Within ML-r2SCAN+rVV10 with HSE06 band edges, P<sub>S</sub> in SiS<sub>2</sub> (silicon(IV) sulfide) (P2<sub>1</sub>/c, no. 14) (at the defect's most favorable μ limit) (remark: further charges may be stable) is found to have an E<sub>form</sub> (E<sub>F</sub> at midgap) of 1.2 eV.
Within ML-HSE06 + spin-orbit coupling, SiGe (31.25% Ge)/SiGe (46.875% Ge), pseudomorphic on Si<sub>0.5</sub>Ge<sub>0.5</sub>(001) (remark: this method failed a lab check) is found to have a valence band offset (Si<sub>0.6875</sub>Ge<sub>0.3125</sub> relative to Si<sub>0.53125</sub>Ge<sub>0.46875</sub>) of -0.1 eV.